# Surrogate-model predictions for real and hypothetical materials (not calculations)

amorphous 81SiO$_{2}$–19Nb$_{2}$O$_{5}$ (mol%)
functional: ML-r2SCAN
remark: a learned potential made the glass
dielectric constant κ (static): 6.66

amorphous 50.5HfO$_{2}$–41.9ZrO$_{2}$–7.5La$_{2}$O$_{3}$ (mol%)
functional: ML-r2SCAN
remark: a learned potential made the glass
dielectric constant κ (static): 21.9

amorphous Fe82Al18 oxynitride with 35% N
functional: ML-r2SCAN
remark: a learned potential made the glass
dielectric constant κ (static): 15.4

amorphous 79.3SiO$_{2}$–14.9B$_{2}$O$_{3}$–5.7MgO (mol%)
functional: ML-r2SCAN
remark: a learned potential made the glass
dielectric constant κ (static): 3.91

amorphous 50.6MgO–20.5In$_{2}$O$_{3}$–28.9SnO$_{2}$ (mol%)
functional: ML-r2SCAN
remark: a learned potential made the glass
dielectric constant κ (static): 13.9

amorphous 46ZrO$_{2}$–39.1SiO$_{2}$–14.9Al$_{2}$O$_{3}$ (mol%)
functional: ML-r2SCAN
remark: a learned potential made the glass
dielectric constant κ (static): 11.0

a-As$_{42}$Si$_{18}$In$_{40}$
functional: ML-r2SCAN
remark: a learned potential made the glass
dielectric constant κ (static): 20.6

amorphous 67.1TiO$_{2}$–17.6La$_{2}$O$_{3}$–15.3SiO$_{2}$ (mol%)
functional: ML-r2SCAN
remark: a learned potential made the glass
dielectric constant κ (static): 22.6

a-Si$_{73}$N$_{27}$ (mass density 2.442 g cm⁻³)
functional: ML-r2SCAN
remark: a learned potential made the glass
dielectric constant κ (static): 14.4

amorphous 86.4SnO$_{2}$-8Ga$_{2}$O$_{3}$-5.7In$_{2}$O$_{3}$ (mol%)
functional: ML-r2SCAN
remark: a learned potential made the glass
dielectric constant κ (static): 14.5

a-Ag$_{39}$Se$_{61}$
functional: ML-r2SCAN
remark: a learned potential made the glass
dielectric constant κ (static): 21.7

a-Al$_{50}$Se$_{41}$Te$_{9}$
functional: ML-r2SCAN
remark: a learned potential made the glass
dielectric constant κ (static): 10.5

amorphous 42.3Al$_{2}$O$_{3}$–54SiO$_{2}$–3.6B$_{2}$O$_{3}$ (mol%)
functional: ML-r2SCAN
remark: a learned potential made the glass
dielectric constant κ (static): 6.18

amorphous Hf51Zr32Ti17 oxide
functional: ML-r2SCAN
remark: a learned potential made the glass
dielectric constant κ (static): 22.0

amorphous 58.1HfO$_{2}$–16.3Lu$_{2}$O$_{3}$–25.6TiO$_{2}$ (mol%)
functional: ML-r2SCAN
remark: a learned potential made the glass
dielectric constant κ (static): 19.4

a-Zr$_{0.49}$Al$_{0.25}$Y$_{0.14}$Hf$_{0.12}$O$_{0.571}$N$_{0.822}$
functional: ML-r2SCAN
remark: a learned potential made the glass
dielectric constant κ (static): 23.3

a-Ge$_{44}$P$_{7}$S$_{35}$Si$_{14}$
functional: ML-r2SCAN
remark: a learned potential made the glass
dielectric constant κ (static): 15.2

amorphous Hf72Al28 oxynitride with 40% N
functional: ML-r2SCAN
remark: a learned potential made the glass
dielectric constant κ (static): 20.1

a-B$_{36}$N$_{27}$H$_{27}$C$_{10}$ (mass density 1.921 g cm⁻³)
functional: ML-r2SCAN
remark: a learned potential made the glass
dielectric constant κ (static): 5.58

amorphous 89.5TiO$_{2}$-10.5Ga$_{2}$O$_{3}$ (mol%)
functional: ML-r2SCAN
remark: a learned potential made the glass
dielectric constant κ (static): 26.5

amorphous Mg89Ni11 oxide
functional: ML-r2SCAN
remark: a learned potential made the glass
dielectric constant κ (static): 10.3

amorphous 66SrO–34TiO$_{2}$ (mol%)
functional: ML-r2SCAN
remark: a learned potential made the glass
dielectric constant κ (static): 14.4

amorphous 64.9TiO$_{2}$–25.3Nb$_{2}$O$_{5}$–4.5La$_{2}$O$_{3}$–5.2SiO$_{2}$ (mol%)
functional: ML-r2SCAN
remark: a learned potential made the glass
dielectric constant κ (static): 26.3

amorphous La75Mg13Si12 oxide
functional: ML-r2SCAN
remark: a learned potential made the glass
dielectric constant κ (static): 22.8

amorphous 43.9La$_{2}$O$_{3}$–56.1SiO$_{2}$ (mol%)
functional: ML-r2SCAN
remark: a learned potential made the glass
dielectric constant κ (static): 16.8

a-As$_{13}$Ge$_{5}$Se$_{82}$
functional: ML-r2SCAN
remark: a learned potential made the glass
dielectric constant κ (static): 9.0

amorphous 85.1GeO$_{2}$-6.4Y$_{2}$O$_{3}$-8.5ZrO$_{2}$ (mol%)
functional: ML-r2SCAN
remark: a learned potential made the glass
dielectric constant κ (static): 8.8

amorphous 65.2SiO$_{2}$–27.8ZrO$_{2}$–7Li$_{2}$O (mol%)
functional: ML-r2SCAN
remark: a learned potential made the glass
dielectric constant κ (static): 7.46

a-Si$_{0.63}$Zr$_{0.27}$B$_{0.1}$O$_{1.3}$N$_{0.433}$
functional: ML-r2SCAN
remark: a learned potential made the glass
dielectric constant κ (static): 8.4

amorphous 63.2HfO$_{2}$–27.4ZrO$_{2}$–5.3La$_{2}$O$_{3}$–4.2SiO$_{2}$ (mol%)
functional: ML-r2SCAN
remark: a learned potential made the glass
dielectric constant κ (static): 20.3

amorphous Ge19Se81
functional: ML-r2SCAN
remark: a learned potential made the glass
dielectric constant κ (static): 7.8

amorphous Zn62Sr38 oxide
functional: ML-r2SCAN
remark: a learned potential made the glass
dielectric constant κ (static): 12.8